ML estimates for materials that may not exist:

ML-r2SCAN + SOC run on CsCaHgSb (F-43m) finished: conduction spin splitting coefficient α = 0.2868 eV Å
ML-r2SCAN + SOC run on Ag2TaO2(PO4) (C2/m) finished: conduction spin splitting coefficient α = 0.0000 eV Å
ML-r2SCAN + SOC run on Na2LiAlP2 (Cmce) finished: conduction spin splitting coefficient α = 0.0000 eV Å
ML-r2SCAN + SOC run on In2RuMoSe6 (P21/c) finished: conduction spin splitting coefficient α = 0.0000 eV Å
ML-r2SCAN + SOC run on Rb3Zn4InF12 (Im-3m) finished: conduction spin splitting coefficient α = 0.0000 eV Å
ML-r2SCAN + SOC run on KRbSiTeSeS (C2/m) finished: conduction spin splitting coefficient α = 0.0000 eV Å
ML-r2SCAN + SOC run on LiGa6Si (R-3m) finished: conduction spin splitting coefficient α = 0.0000 eV Å
ML-r2SCAN + SOC run on Si14H18Cl4O3 (P-1) finished: conduction spin splitting coefficient α = 0.0000 eV Å